Estimates, from a fitted model

# ML-estimated heat conductivity [W/(m K)]; ML-estimated enthalpy of formation ΔH_f [eV/atom]; ML-estimated atomic volume [Å³]; ML-estimated Debye temperature [K]; ML-estimated bulk modulus [GPa]
Rb<sub>2</sub>CoS<sub>2</sub> = 1.4 -1.07 28.5 191 25
Cd0.8Ca0.2F2 = 1.8 -2.79 13.07 338 100
EuMg<sub>2</sub>Pb<sub>2</sub> = 6.9 -0.46 28.8 186 34
As4Ag2O11 = 5.0 -1.19 11.53 391 120
Sr<sub>3</sub>MoS<sub>6</sub> = 1.1 -1.64 25.2 253 43
CsLa(WO<sub>4</sub>)<sub>2</sub> = 2.1 -2.68 15.29 273 80
tetragonal Na<sub>2</sub>HoLuF<sub>8</sub> (I4<sub>1</sub>/a, No. 88) = 3.3 -3.98 12.77 345 75
Tl<sub>6</sub>Zn<sub>3</sub>CdI<sub>14</sub> = 0.31 -0.69 38.5 104 14
Mg<sub>2</sub>Si<sub>0.5</sub>Ge<sub>0.5</sub> = 4.1 -0.30 21.5 521 54
ZnBiSeO = 1.2 -0.94 19.41 213 68
Mg<sub>0.02</sub>Zn<sub>0.98</sub>GeP<sub>2</sub> = 25 -0.28 20.1 429 79
CsHg<sub>2</sub>Cl<sub>5</sub> = 0.37 -1.17 30.5 121 15
Hf<sub>3</sub>Ti<sub>3</sub>Sb<sub>4</sub> = 5.9 -0.67 20.3 255 110
orthorhombic Nb<sub>4</sub>SiSe<sub>4</sub> (Pbam, No. 55) = 1.4 -0.87 19.87 300 90
Cu<sub>3</sub>(PSe<sub>4</sub>)<sub>2</sub> = 1.7 -0.19 22.8 204 38
orthorhombic Rb<sub>2</sub>TlBr<sub>5</sub> (Pnma, No. 62) = 0.40 -1.32 36.0 116 12
Tl<sub>3</sub>NS<sub>3</sub> = 0.60 -0.10 24.7 122 22
cubic CsBiTe<sub>2</sub> (Fm-3m, No. 225) = 0.56 -0.63 40.3 144 26
cubic YOs<sub>4</sub>As<sub>12</sub> (Im-3, No. 204) = 3.6 -0.40 18.04 359 150
Li<sub>8</sub>GeS<sub>6</sub> = 3.0 -1.33 17.03 423 39
La0.4Ca0.6Si6 = 14 -0.17 19.17 495 90
LiTmS<sub>2</sub> = 3.2 -2.10 20.0 315 54
KAsH<sub>2</sub>O<sub>3</sub> = 1.4 -1.43 13.95 276 21
tetragonal SrFeSbAs<sub>2</sub>O<sub>7</sub> (I4<sub>1</sub>/a, No. 88) = 1.5 -1.80 15.15 300 53